Estimates for ideal, clean interfaces

P-3m1 Ta2C(0001)/R-3m KPrO2(10-14) / estimated r2SCAN+rVV10 (remark: this method failed a lab check: work of separation) / work per unit area to separate the interface into two free surfaces 1.03 J/m^2